Output of a DFT surrogate for real and hypothetical materials (not simulated directly).

| Formula | Symmetry | System | Method | Site-exchange energy for two neighboring atoms [eV] |
|---|---|---|---|---|
| Zn<sub>5</sub>In<sub>2</sub>S<sub>8</sub> | No. 5 | Zn/In site exchange, charge: 0 | ML-r2SCAN | 0.4 |